Predictions of a model fitted to DFT:

an ML model of the study of adsorption in HSE06 (starting from r2SCAN's structures) gives the (100) face of BaScGa2 (P4/mmm) an adsorption energy E_ads of O at the HSE06 level of -2.28 eV.
an ML model of the study of adsorption in HSE06+D4 (starting from r2SCAN's structures) gives the (201) face of Ti3Cu4 (Pnma) a ΔE_ads(CH3) at the HSE06-D4 level of -0.48 eV.
ML-RPBE gives the (110) face of HfMnRuIr (F-43m) a RPBE ΔE_ads(*H) of -0.80 eV.
ML-RPBE predicts that the (100) face of Ba6ZnN2 (C2/m) has a RPBE ΔE_ads(*H) of -0.62 eV.
an ML model of the study of adsorption in HSE06+D4 (starting from r2SCAN's structures) gives the (111) face of Sc6In2B (Fm-3m) a ΔE_ads(OH) at the HSE06-D4 level of -2.99 eV.
an ML model of the study of adsorption in HSE06+D4 (starting from r2SCAN's structures) gives the (111) face of CsLiLa2O4 (Cmcm) an adsorption energy ΔE_F calculated with HSE06+D4 of -0.20 eV.
ML-RPBE gives the (100) surface of Cu3V7N12 (C2/m) a *CH3 adsorption energy ΔE from RPBE of 0.50 eV.
an ML model of the study of adsorption in HSE06 (starting from r2SCAN's structures) gives the (101) face of IrAu (P4/mmm) an E_ads of CO (HSE06) of -2.07 eV.
ML-r²SCAN predicts that the (0001) surface of LiTa3B8 (P6/mmm) has a ΔE_O* (r2SCAN) of -0.86 eV.
ML-RPBE gives the (114) face of Mo4AlP4 (Immm) a RPBE ΔE_ads(*H) of -0.43 eV.
ML-r²SCAN gives the (10-14) surface of Sc8P3NS4 (R-3m) an E_ads of CO (r2SCAN) of -0.98 eV.
ML-RPBE predicts that the (010) face of CaMoO4 (calcium molybdenum oxide) (Cmmm) has a RPBE ΔE_ads(*N) of 2.51 eV.
ML-RPBE gives the (110) face of NdRhSe3 (Cmcm) a RPBE ΔE_ads(*Cl) of -0.58 eV.
ML-r²SCAN gives the (101) face of Y6ThSe8 (Cmmm) a ΔE_H* (r2SCAN) of -0.30 eV.
an ML model of the study of adsorption in HSE06 (starting from r2SCAN's structures) gives the (111) surface of IrInCa (F-43m) an adsorption energy E_ads of S at the HSE06 level of -2.17 eV.
ML-BEEF-vdW, on RPBE's structures predicts that the (11-20) face of Co2Pd5Pt5 (P3m1) has an adsorption energy ΔE_H calculated with the BEEF-vdW functional of -0.41 eV.
an ML model of the study of adsorption in HSE06 (starting from r2SCAN's structures) gives the (010) surface of SbVMoO7 (P-1) an adsorption energy E_ads of H at the HSE06 level of -0.73 eV.
ML-r²SCAN predicts that the (100) face of RbAu4Cd8 (I4/mmm) has a ΔE_H* (r2SCAN) of 0.06 eV.
ML-r²SCAN gives the (01-15) face of Y2Mg2Sn2Te (R-3m) an E_ads of OH (r2SCAN) of -1.51 eV.
ML-RPBE gives the (010) face of Li2GaRhPt2O8 (P2_12_12_1) a RPBE ΔE_ads(*Cl) of -0.70 eV.
an ML model of the study of adsorption in HSE06+D4 (starting from r2SCAN's structures) predicts that the (01-12) face of TiVSnC (P-3m1) has an adsorption energy ΔE_N calculated with HSE06+D4 of -1.16 eV.
ML-RPBE predicts that the (0001) face of HfTi3C2 (P-3m1) has a RPBE ΔE_ads(*H) of -1.28 eV.
ML-r²SCAN gives the (10-12) surface of PrAlSeO6 (P-31c) a ΔE_C* (r2SCAN) of 3.49 eV.
ML-r²SCAN predicts that the (100) face of Ca2Ir3O8 (C2/m) has an E_ads of H2O (r2SCAN) of -1.11 eV.
ML-BEEF-vdW, on RPBE's structures predicts that the (0001) face of HfTiBe2Si2 (P-3m1) has a CO adsorption energy (BEEF-vdW) of -2.36 eV.
ML-RPBE predicts that the (20-1) face of SrPd3Ag2 (C2/m) has a RPBE ΔE_ads(*O) of 0.67 eV.
ML-r²SCAN predicts that the (001) face of Co8TeP8Se7 (P4mm) has a ΔE_H* (r2SCAN) of -0.18 eV.
an ML model of the study of adsorption in HSE06+D4 (starting from r2SCAN's structures) gives the (010) face of TlNbO4 (P2/c) an adsorption energy ΔE_S calculated with HSE06+D4 of 1.01 eV.
ML-RPBE predicts that the (100) face of Zr2Sc2AlPd (Amm2) has a RPBE ΔE_ads(*N) of -2.66 eV.
an ML model of the study of adsorption in HSE06+D4 (starting from r2SCAN's structures) predicts that the (105) face of Fe6Al2C (I4/mmm) has an adsorption energy ΔE_H calculated with HSE06+D4 of -0.89 eV.
ML-RPBE gives the (001) face of CrCu2SiRhS5 (C2) a RPBE ΔE_ads(*H) of 0.04 eV.
ML-r²SCAN predicts that the (001) face of SrSc2Pt3 (P4/mmm) has an E_ads of OOH (r2SCAN) of 1.52 eV.